Task: estimate the ML-r²SCAN result for Na3Mg2V2BO10 (P42/mnm) (remark: without LO-TO splitting).
Answer: highest zone-center phonon 1166 cm-1

Q: What does ML-r2SCAN+rVV10 give for amorphous Si0.48Ba0.43Al0.09O1.525 (remark: a learned potential made the glass)?
A: The density is 4.04 g/cm³.